Neural-network predictions for materials that may not exist (not simulated directly):

Calculations on a-CaBN (atomic ratio Ca:B:N = 6:10:84) with ML-DFT-r2SCAN (remark: a learned potential made the glass; the modulus is about 15% above a fully relaxed glass's) yield an E of 45.8 GPa.

With ML-r²SCAN+rVV10, we obtain for a-Si23.7Ti9.7O66.7 (remark: a learned potential made the glass) an E of 63 GPa.

With ML-r²SCAN+rVV10, we obtain for a-Al23.46Si13.04Zr0.74O62.76 (remark: a learned potential made the glass) an E of 113 GPa.

With ML-r²SCAN+rVV10, we obtain for a-SiCN:H (46 at.% Si, 24 at.% C, 25 at.% N and 5 at.% H, 2.279 g/cm3) (remark: a learned potential made the glass) an E of 161 GPa.